Estimated by a model fitted to DFT

We ran ML-r2SCAN+rVV10 on Ru(0001) on TiO2(101) (anatase structure) (remark: this method failed a lab check: a work of adhesion's change between two substrates) and found that its work of separation is 1.35 J/m^2. We ran ML-r2SCAN+rVV10 on a tetragonal CaO2(001)/cubic AgI(100) junction and found that its work of separation is 0.34 J/m^2.